Machine-learning estimates, not calculations

With ML-estimated HSE06, we obtain for the Nb_Al substitutional defect in the first coordination shell of a single Hf atom replacing Al in α-Al2O3 a binding energy (positive if they attract) (Hf_Al(-1) + Nb_Al(-2) → Hf_Al–Nb_Al(-3)) of 1.58 eV.